Surrogate-model predictions

At the surrogate hybrid DFT (HSE06) level, H in an interstitial position next to Cr in an interstitial position in baddeleyite-type HfO₂ shows a pair binding energy (> 0 is attractive) for (Crᵢ–Hᵢ)⁺⁴ formed from Crᵢ⁺³ + Hᵢ⁺¹ of -0.51 eV.
At the ML-predicted hybrid DFT (HSE06) level, Ti on Mo's site next to interstitial S in 2H-MoS2 (space group P63/mmc) shows a pair binding energy (> 0 is attractive) for Fermi level at the conduction band minimum of 0.56 eV.